# A fitted model's guesses (not calculations)

[ML-DFT-r2SCAN] crystalline V3OsN4 deposited on ZrO2 (remark: a learned potential made the glass): unrelaxed work of separation = 2.1 J/m²
[ML-DFT-r2SCAN] crystalline Nb3Mo deposited on ZrO2 (remark: a learned potential made the glass): unrelaxed work of separation = 3.2 J/m²
[ML-DFT-r2SCAN] IrTc on amorphous ZrO2 with 7 O/nm² between them (remark: a learned potential made the glass): unrelaxed work of separation = 2.5 J/m²
[ML-DFT-r2SCAN] crystalline V3ZrN4 deposited on Al2O3, interfacial oxygen 4.5 nm⁻² (remark: a learned potential made the glass): unrelaxed work of separation = 3.3 J/m²
[ML-DFT-r2SCAN] largely disordered SrBa deposited on HfO2 (remark: a learned potential made the glass): unrelaxed work of separation = 2.7 J/m²
[ML-DFT-r2SCAN] AlSi3 deposited on HfO2, interfacial oxygen 4.5 nm⁻² (remark: a learned potential made the glass): unrelaxed work of separation = 3.3 J/m²
[ML-DFT-r2SCAN] CrW deposited on HfO2, interfacial oxygen 7 nm⁻² (remark: a learned potential made the glass): unrelaxed work of separation = 2.8 J/m²
[ML-DFT-r2SCAN] LuTa deposited on ZrO2, interfacial oxygen 2 nm⁻² (remark: a learned potential made the glass): unrelaxed work of separation = 4.5 J/m²